Similarly, the ML-estimated highest phonon frequency of Zn2Sn is 158 cm⁻¹. The ML-estimated highest phonon frequency of FeSbSe3 (#148) is 235 cm-1 at ambient temperature. By comparison, the ML-estimated highest optical phonon frequency of CsSmF4 is 12.3 THz.